Estimated by a model fitted to DFT

When CuGaSe₂(110) covered by Ta(100) is calculated with estimated r2SCAN+rVV10 (remark: this method failed a lab check: work of separation), the ideal work of separation (W_sep) is 2.92 J/m2. We ran estimated r2SCAN+rVV10 on Pnma CaH2(100) on Fm-3m RbBr(100) and found that its ideal work of separation (W_sep) is 0.27 J/m2. When CoAl(110) on an AlN(101̄0) substrate is calculated with estimated r2SCAN+rVV10 (remark: this method failed its lab check), the separation work is 2.32 J/m2. When BaNb₄O₆(001) covered by CoGa(110) is calculated with estimated r2SCAN+rVV10, the ideal work of separation (W_sep) is 1.68 J/m2. We ran estimated r2SCAN+rVV10 on MoSe₂(0001) covered by YNi₂(111) (remark: this method failed a lab check: work of separation) and found that its ideal work of separation (W_sep) is 1.64 J/m2. When TiO₂(101) (I4₁/amd) covered by Co₂B(101) is calculated with estimated r2SCAN+rVV10 (remark: this method failed a lab check: work of separation), the ideal work of separation (W_sep) is 1.29 J/m2. When KLaO₂(101̄4) covered by In₂S₃(001) is calculated with estimated r2SCAN+rVV10, the ideal work of separation (W_sep) is 0.93 J/m2. We ran estimated r2SCAN+rVV10 on HfSe₂(0001) covered by YMg(110) (remark: this method failed a lab check: work of separation) and found that its ideal work of separation (W_sep) is 1.42 J/m2. We ran estimated r2SCAN+rVV10 on SrPd₅(0001) covered by Ni₃S₂(213̄1) and found that its ideal work of separation (W_sep) is 2.19 J/m2. When LaOF(100) covered by HoTe(100) is calculated with estimated r2SCAN+rVV10 (remark: this method failed a lab check: work of separation), the ideal work of separation (W_sep) is 0.82 J/m2. We ran estimated r2SCAN+rVV10 on Ti₃AlN(100) covered by PrB₆(111) and found that its ideal work of separation (W_sep) is 2.65 J/m2. We ran estimated r2SCAN+rVV10 on InGaSb₂(112) [zincblende (110)] covered by NiF₂(100) and found that its ideal work of separation (W_sep) is 0.47 J/m2.